Q: What does ML-DFT-HSE06 give for the point defect Va_Se in Ga2Se3 (gallium(III) selenide) (P6_122, no. 178) (remark: further charges may be stable)?
A: The (+/0) defect level above the top of the valence band is 0.55 eV.

Task: estimate the ML-DD-RSH-CAM result for the point defect Va_O in Sr4Ta2O9 (P6_3/m, no. 176) (remark: further charges may be stable).
Answer: (+/0) defect level above the top of the valence band 5.20 eV

Q: What does ML-r²SCAN with HSE06 band edges give for the point defect Tb_Al in BiAlSe3 (Cmc2_1, no. 36) (remark: further charges may be stable; 4f levels left out)?
A: The (+/0) defect level above the top of the valence band is 0.17 eV.

Task: estimate the ML-DD-RSH-CAM result for the point defect Sn_In in InAlO3 (P6_3/mmc, no. 194) (remark: further charges may be stable).
Answer: (+/0) defect level above the top of the valence band 5.31 eV

Task: estimate the ML-r²SCAN with HSE06 band edges result for the point defect Va_Te in Cs3AgTe (P4/nmm, no. 129) (remark: further charges may be stable).
Answer: (+/0) defect level above the top of the valence band 1.28 eV

Q: What does ML-DFT-HSE06 give for the point defect Se_F in Ba2La3Mg4C6O18F9 (Pbcn, no. 60) (remark: further charges may be stable)?
A: The (+/0) defect level above the top of the valence band is 2.60 eV.

Q: What does ML-DFT-HSE06 give for interstitial Sr in SrZn3O4 (P-43m) (remark: further charges may be stable)?
A: The (+/0) defect level above the top of the valence band is 2.76 eV.

Q: What does ML-r²SCAN+rVV10 with HSE06 band edges give for the point defect F_S in CoSbS3 (R-3, no. 148) (remark: further charges may be stable)?
A: The (+/0) defect level above the top of the valence band is 0.59 eV.